Estimated by a model fitted to DFT

Compound & Functional & Remark & Ideal work of separation [J/m²] \\
\hline
orthorhombic Pd2B(110) grown on cubic PbTiO3(110) & ML-r²SCAN+rVV10 & this method failed a lab check: work of separation & 1.15 \\
hexagonal NbSi2(0001) grown on tetragonal Co2B(211) & ML-r²SCAN+rVV10 & - & 4.1 \\